Values estimated by a neural network for possibly hypothetical materials (not first-principles results).

Fd-3m C(110) on Pmmn Cu3Al(001) by ML-r2SCAN+rVV10 → shortest distance across 2.0 Å